{"compound": "Rb2GdGaSi4O12", "space_group": "C2/c, monoclinic", "method": "ML-r²SCAN and HSE06", "intensity of the strongest IR band [km/mol]": 2147}